Surrogate-model predictions

When hexagonal NbN (101̄0) on top of InPS₄ (100) is calculated with surrogate r2SCAN+rVV10 (remark: this method failed a lab check: work of separation), the ideal work of separation (W_sep) is 0.27 J m-2.
When Im-3m Li(110) on Pm-3m ZrRu(100) is calculated with surrogate r2SCAN+rVV10, the ideal work of separation (W_sep) is 2.56 J m-2.
When Ni₃P (110) on top of RbNdO₂ (0001) is calculated with surrogate r2SCAN+rVV10 (remark: this method failed a lab check: work of separation), the ideal work of separation (W_sep) is 0.56 J m-2.
We ran surrogate r2SCAN+rVV10 on MnGa (001) on top of WSi₂ (110) and found that its ideal work of separation (W_sep) is 3.95 J m-2.